Surrogate-model predictions

## LuIr2(111) (Fd-3m) on a Ti5Al2C3(0001) (R-3m) substrate
ML-estimated r2SCAN+rVV10 results
work of separation per unit area: 5.64 J/m2

## Mg(0001) on CeO2(111) (fluorite structure)
ML-estimated r2SCAN+rVV10 results
remark: this method failed a lab check: a work of adhesion's change between two substrates
interface separation energy: 1.69 J/m2

## P6/mmm TaB2(10-11) on P6/mmm YGa2(10-11)
ML-estimated r2SCAN+rVV10 results
work of separation per unit area: 2.16 J/m2

## HfN(100) (Fm-3m) on a Na2PtO2(010) (Immm) substrate
ML-estimated r2SCAN+rVV10 results
remark: this method failed a lab check: work of separation
work of separation per unit area: 1.9 J/m2

## TiRu(110) (Pm-3m) on a Mo(110) (Im-3m) substrate
ML-estimated r2SCAN+rVV10 results
work of separation per unit area: 6.05 J/m2

## Ac(110) (Fm-3m) on a TaMoN(001) (P4/nmm) substrate
ML-estimated r2SCAN+rVV10 results
work of separation per unit area: 1.56 J/m2

## Au(100) (Fm-3m) on a Na3As(10-10) (P6_3/mmc) substrate
ML-estimated r2SCAN+rVV10 results
remark: this method failed a lab check: work of separation
work of separation per unit area: 1.19 J/m2

## Ta2Si(101) (I4/mcm) on a Ni3Sn4(001) (C2/m) substrate
ML-estimated r2SCAN+rVV10 results
work of separation per unit area: 2.85 J/m2

## Cu3Al(021) (Pmmn) on a Ti3AlC(100) (Pm-3m) substrate
ML-estimated r2SCAN+rVV10 results
work of separation per unit area: 3.03 J/m2

## Hf(0001) (P6_3/mmc) on a NbIr3(110) (Pm-3m) substrate
ML-estimated r2SCAN+rVV10 results
work of separation per unit area: 6.47 J/m2

## Ti6O(0001) (P-31c) on an Al(111) (Fm-3m) substrate
ML-estimated r2SCAN+rVV10 results
work of separation per unit area: 3.66 J/m2

## TiSi(110) (Pnma) on a BiVO4(010) (C2/c) substrate
ML-estimated r2SCAN+rVV10 results
remark: this method failed a lab check: work of separation
work of separation per unit area: 1.5 J/m2